Values estimated by a neural network for materials that may not exist (not first-principles results).

Within ML-r²SCAN, a (130)-oriented Cd<sub>3</sub>SbI<sub>3</sub> surface (Cmc2<sub>1</sub>, #36) is found to have an ionization energy of 5.6 eV.

ZnTi35 (P-6m2) was studied in ML-LDA, where its formation energy equals 0.0 eV/atom.

the interface of In<sub>0.1875</sub>Al<sub>0.0625</sub>Ga<sub>0.75</sub>As with Al<sub>0.0625</sub>Ga<sub>0.9375</sub>As<sub>0.75</sub>Sb<sub>0.25</sub> grown on Al<sub>0.3125</sub>Ga<sub>0.6875</sub>P(001) was studied in ML-HSE06+SOC (remark: this method failed a lab check), where its electron barrier from the first layer into the second equals 0.1 eV.

ZnSb2F12 (P-1) was studied in ML-r2SCAN+rVV10, where its shear modulus equals 19 GPa.

Within ML-r2SCAN+D3, amorphous Se<sub>0.6</sub>Sb<sub>0.27</sub>As<sub>0.13</sub> (remark: a learned potential made the glass) is found to have an estimated gap without tail states of 1.4 eV.

Zr dissolved in Co (hcp) at 600 K was studied in ML-r²SCAN, where its free energy of segregation to grain boundaries equals -0.9 eV.

CuK<sub>2</sub>AsSe<sub>4</sub> (Fddd, #70) was studied in ML-r2SCANh, where its electronic permittivity equals 5.3.

cubic TmZr₃Pt₄Ge₄ (#215) was studied in ML-r²SCAN, where its bulk modulus equals 148 GPa.

BiPO<sub>6</sub>FBr (P1, #1) was studied in ML-r2SCAN+rVV10, where its formation energy equals -1.5 eV/atom.

Within ML-r²SCAN, Ag<sub>3</sub>In on GaP(100) is found to have an interface energy of 0.8 J/m².

the Ca<sub>0.6</sub>Zr<sub>0.4</sub>O<sub>1.4</sub>/4H-SiC interface was studied in ML-r2SCAN with hybrid band edges (remark: a learned potential made the glass; this method failed a lab check), where its electron barrier equals 0.0 eV.

Within ML-HSE06, In<sub>2</sub>K<sub>2</sub>Te<sub>3</sub> (C2/m, #12) is found to have an estimated band gap of 1.5 eV.